Surrogate-model predictions for known or invented materials (not simulated directly):

GeNbS3 [#62]
functional: ML-r2SCAN+rVV10
estimated energy gap: 0.00 eV

ThAuZn [#189]
functional: ML-r²SCAN
formation energy from the elements: -0.61 eV per atom

CaLaInGa3 [#69]
functional: ML-r²SCAN
plasma frequency ωp: 3.28 eV

Li3Nb2 [#167], (01-12) surface plane
functional: ML-r²SCAN
work function: 2.98 eV

Ta2CS2 bilayer
functional: ML-r2SCAN+rVV10
remark: this method failed a lab check
energy per unit area required to separate the layers: 0.385 J m⁻²

CuGaO2 [P63/mmc], Si on Ga's site
functional: ML-HSE06
remark: further charges may be stable
(+/0) CTL above the VBM: 2.41 eV

La0.5Bi0.5Sc0.5In0.5O3/SrHf0.25Zr0.75O3 heterojunction, (001) orientation, at the in-plane lattice constant of Ba0.5Pb0.5SnO3
functional: an ML model of a dielectric-dependent hybrid + spin-orbit coupling
remark: this method failed a lab check
Ev(first layer) - Ev(second layer): 1.05 eV

CaLa10Al6Sn13 [#127]
functional: ML-r²SCAN
estimated energy gap: 0.00 eV

Li2ThWN4 [#7], (11-1) surface plane
functional: ML-GGA-PBEsol
specific surface energy: 1.08 J m⁻²

F in Pd at 400 K
functional: ML-r²SCAN
Gibbs free energy of grain boundary segregation: -0.76 eV

RbCuTe3 [#2], at 300 K
functional: ML-r2SCAN+rVV10
isotopically pure κph: 0.49 W m⁻¹ K⁻¹

Sc3Au2Zn4 [#12]
functional: ML-r²SCAN
plasma frequency ωp: 4.37 eV

Hf2N2Po [#137]
functional: an ML model of an optimally tuned hybrid with spin-orbit coupling
estimated energy gap: 1.09 eV

Ga0.6875In0.3125As/In0.3125Al0.6875As0.25P0.75 heterojunction, (001) orientation, at the in-plane lattice constant of GaAs
functional: ML-HSE06 + spin-orbit coupling
remark: this method failed a lab check
Ev(first layer) - Ev(second layer): 0.81 eV

R-3m KDyS2 (10-14)/F-43m TiPtSn (110) interface
functional: ML-r2SCAN+rVV10 with HSE06 band edges
remark: 4f levels left out
Ev(film) - Ev(substrate): -2.08 eV

Ccce AuSn4(010) on P21/c La2SiO5(010), fit 2
functional: ML-r2SCAN+rVV10 with HSE06 band edges
remark: this method failed a lab check
n-type Schottky barrier height: 2.62 eV